Estimates from a network trained on simulations

[ML-r²SCAN] CaLaTa₄N₈ [Amm2]: Poisson ratio = 0.257
[ML-r²SCAN] Ta₅Co₄P₄ [I4/m]: states at Fermi level with spin-orbit coupling = 0.469 per eV per atom
[ML-r²SCAN] Ba₃Sc₂P₄ [Pnma]: volume = 30.0 Å³/atom
[ML-r2SCAN+rVV10 with HSE06 band edges] cubic thorium monoselenide (100)/orthorhombic Ba₂ZnBi₂ (110) interface (remark: this method failed a lab check): hole barrier = 0.05 eV
[ML-r²SCAN] CaLaCo [P-3]: interband ε2 (1.25 eV) = 26.1
[ML-r²SCAN] ScPd3Cu2 [P6/mmm]: resistivity times mean free path = 13.5 ×10⁻¹⁶ Ω m²
[ML-r2SCAN+rVV10 shifted to the HSE06 gap] Rb2HfBr4F2 [C2/m]: refractive index at 589 nm = 1.79
[ML-r²SCAN] Lu₃ScCuSb₇Pd₃ [Pmmm]: sunlight absorbed by an opaque piece = 42.5 %
[ML-r²SCAN] Mg3Ir2Au [P4/mmm]: interband ε2 (3 eV) = 8.7
[ML-r2SCAN shifted to the HSE06 gap] Mg₄B₆O₁₂Te [I-43m]: direct absorption at 589 nm = 0.0 per μm
[ML-r2SCAN+rVV10] Fr4Rb3KH8 [R-3m]: hole mass (in the ab plane) = 0.86 m_e
[ML-r²SCAN] Ti₄MnGaSc₂ [P4/mmm]: size of the spin polarisation at Fermi level = 4.9 %